ML estimates for known or invented materials:

formula  space group  case  functional  result
ScHf2N  P21/m, no. 11  single Hf ↔ N site swap, charge: 0  ML-r2SCAN meta-GGA  E_f (close antisite pair) 6.01 eV
amorphous As15Sb9Se41S35  -  -  an ML model of a learned potential  ρ 3.74 g/cm³